According to ML-r²SCAN, a neutral V_S center in tetragonal MnTi3Zr2S9 in P-4m2, No. 115 (S-rich) has a formation energy of 3.30 eV. At the ML-r2SCAN+rVV10 level, a neutral V_Zr center in monoclinic ZrBa2O4 in P2_1/m, No. 11 (Zr-rich) shows a formation energy of 13.38 eV. According to ML-r²SCAN, a neutral V_O center in monoclinic AmSr2SbO6 in P2_1/c, No. 14 (O-rich) has a formation energy of 4.17 eV. At the ML-r2SCAN+U level, a neutral O vacancy in Lu2NiO5 in Immm (O-rich) shows a formation energy of 0.59 eV. According to ML-r²SCAN, a neutral V_S center in tetragonal PaCeS4 in I4_1/amd, No. 141 (S-rich) has a formation energy of 3.37 eV. According to ML-r²SCAN, a neutral V_O center in triclinic Ta6Sc4Mg12Br6O29 in P-1, No. 2 (O-rich) has a formation energy of 6.06 eV. According to ML-r²SCAN, a neutral V_O center in cubic Ga2MoTi3O in Fd-3m, No. 227 (O-rich) has a formation energy of 5.86 eV. At the ML-r2SCAN+rVV10 level, a neutral V_S center in monoclinic PtCoS4 in C2/m, No. 12 (S-rich) shows a formation energy of 1.30 eV. At the ML-r²SCAN level, a neutral V_Sr center in orthorhombic MoSr4O6 in Cmmm, No. 65 (Sr-rich) shows a formation energy of 3.33 eV. At the ML-r²SCAN level, a neutral Pt vacancy in SrLaPt in F-43m (Pt-rich) shows a formation energy of 2.92 eV. At the ML-r²SCAN level, a neutral Vac_V center in triclinic V2Ca2O7 in P-1, No. 2 (V-rich) shows a formation energy of 11.56 eV. According to ML-r²SCAN, a neutral V_Mo center in monoclinic Co12CrMo in P2_1/m, No. 11 (Mo-rich) has a formation energy of 1.63 eV. According to ML-r2SCAN+rVV10, a neutral V_Te center in orthorhombic SnMgCa3Te5 in Imm2, No. 44 (Te-rich) has a formation energy of 3.23 eV. At the ML-r2SCAN+rVV10 level, a neutral V_S center in rhombohedral PAsS3 in R3m, No. 160 (S-rich) shows a formation energy of 0.79 eV. At the ML-r²SCAN level, a neutral V_Hf center in trigonal Hf2B3Bi in P-3m1, No. 164 (Hf-rich) shows a formation energy of 4.47 eV. According to ML-r2SCAN+U, a neutral V_Ca center in orthorhombic Bi2Ca2O5 in Pnma, No. 62 (Ca-rich) has a formation energy of 8.92 eV. At the ML-r2SCAN+rVV10 level, a neutral V_Te center in hexagonal Cr2CoCuTe6 in P-62m, No. 189 (Te-rich) shows a formation energy of 1.60 eV. At the ML-r²SCAN level, a neutral V_S center in monoclinic PdSrS2 in C2/m, No. 12 (S-rich) shows a formation energy of 2.32 eV. According to ML-r2SCAN+rVV10, a neutral V_As center in orthorhombic ordered AlP0.25As0.75 in Cmme, No. 67 (As-rich) has a formation energy of 4.36 eV. At the ML-HSE level, a neutral V_O center in trigonal Fe2Ni6O9 in P-31m, No. 162 (O-rich) shows a formation energy of 3.89 eV. At the ML-r2SCAN+rVV10 level, a neutral V_Ag center in tetragonal CdAg2SiTe4 in I-4, No. 82 (Ag-rich) shows a formation energy of 0.32 eV. At the ML-r²SCAN level, a neutral V_In center in orthorhombic Al2InPd in P2_12_12_1, No. 19 (In-rich) shows a formation energy of 0.90 eV. At the ML-r2SCAN+rVV10 level, a neutral Se vacancy in Mg31HgSe31 in P4mm (Se-rich) shows a formation energy of 3.11 eV. According to ML-r2SCANh, a neutral V_S center in cubic Y2CdS4 in Fd-3m, No. 227 (S-rich) has a formation energy of 3.84 eV.